# Machine-learning estimates for known or invented materials (not calculations)

compound & case & functional & defect formation energy [eV] \\
\hline
calcite-type CrBO$_{3}$ & V$_{\mathrm{Cr}}$[0] center, μ_Cr at the Cr-rich limit & ML-DFT (r2SCAN) & 9.17 \\